Machine-learning estimates for known or invented materials (not calculations)

At the ML-r2SCAN level, NbCoB$_{3}$ (space group Cmcm, No. 63) shows a shear modulus of 215 GPa.
At the ML-HSE06 level, Y$_{2}$ZnNi$_{7}$P$_{3}$ (space group I$\bar{4}$m2, No. 119) shows a predicted E$_{g}$ of 0.00 eV.
According to ML-r2SCAN, Sr$_{2}$La$_{3}$HfAl$_{2}$Zn$_{4}$Ge$_{6}$ (space group P2$_{1}$/m, No. 11) has a bulk modulus B$_{0}$ of 69 GPa.
According to ML-r²SCAN+rVV10, Co$_{0.24}$Si$_{0.18}$N$_{0.51}$H$_{0.07}$ glass (density 2.983 g/cm³) (remark: a learned potential made the glass) has a modulus of elasticity in tension of 262 GPa.
According to ML-r²SCAN+rVV10, B$_{0.77}$C$_{0.16}$N$_{0.07}$ glass (density 2.372 g/cm³) (remark: a learned potential made the glass) has a formation energy per atom (E$_{form}$) of 0.12 eV atom⁻¹.
At the ML-HSE06 level, FePoVO$_{6}$ (space group P4$_{2}$nm, No. 102) shows a predicted E$_{g}$ of 2.01 eV.
According to ML-r2SCAN, the Gd$_{2}$Ni$_{3}$Si(0001) surface (space group P6$_{3}$/mmc, No. 194) has an electron work function of 2.69 eV.
At the ML-HSE06 + spin-orbit coupling level, the Al$_{x}$Ga$_{1-x}$Sb (x = 0.6875)/GaAs$_{1-x}$Sb$_{x}$ (x = 0.8125) heterojunction, strained to GaSb (110) (remark: this method failed a lab check) shows a valence band step from GaAs$_{0.1875}$Sb$_{0.8125}$ to Al$_{0.6875}$Ga$_{0.3125}$Sb of -0.24 eV.
At the ML-r²SCAN+rVV10 level, C10H12N2O6S2 (space group P21/c) shows a predicted E$_{g}$ of 3.04 eV.
According to ML-r²SCAN+rVV10, Ba$_{0.61}$Si$_{0.2}$Al$_{0.11}$Hf$_{0.08}$O$_{1.335}$ glass (remark: a learned potential made the glass) has a modulus of elasticity in tension of 52.3 GPa.
At the ML-r2SCAN level, Ba$_{2}$TcO$_{4}$ (space group C2/m, No. 12) shows an electron effective mass m* of 2.50 m0.
At the ML-r2SCAN level, YO$_{4}$P$_{12}$ (space group Im$\bar{3}$, No. 204) shows an electrical resistivity at 300 K of 134 μΩ-cm.